Nd$_{2}$NiMnO$_{6}$ double perovskite | ML-r2SCAN+U | shear modulus μ: 86 GPa
W–Al–O–N glass (17.9 at.% W, 14.6 at.% Al, 51.3 at.% O and 16.2 at.% N) | ML-r2SCAN+rVV10 (remark: a learned potential made the glass) | dens.: 5.86 g/cc